Output of a DFT surrogate for materials that may not exist (not calculations)

ML-r2SCAN+U run on Ni1 O8 Ra7 (#123), neutral vacant oxygen site, O-rich finished: formation enthalpy = 4.22 eV
ML-r2SCAN+rVV10, from the Fermi surface run on hafnium triselenide (#11) finished: mean intraband plasma frequency = 2.22 eV
ML-r2SCAN with hybrid band edges run on a-Ta0.6Ca0.4O1.9–1L-WSe2 interface (remark: a learned potential made the glass; this method failed a lab check) finished: conduction band lineup (Ta0.6Ca0.4O1.9 measured from WSe2) = 1.47 eV
ML-HSE06 run on glassy Si19.5La14.4Sr3.5Mg1.6O51.9N9.2 (remark: a learned potential made the glass) finished: predicted band gap (tail states included) = 4.61 eV
ML-r²SCAN run on Bi1 La5 Mg1 S10 (#1) finished: predicted bandgap energy = 2.22 eV
ML-r2SCAN+rVV10 run on glassy Si18.3B16.5P1.1O64.1 (remark: a learned potential made the glass) finished: formation energy per atom = -2.76 eV per atom
ML-r2SCAN+rVV10 run on glassy silicon-selenium (3 at.% Si and 97 at.% Se) (remark: a learned potential made the glass) finished: mass density = 4.11 g cm⁻³
ML-r2SCAN+rVV10 run on monolayer HfSe2 on Nb(100) finished: work per unit area to rigidly separate the interface = 2.30 J/m^2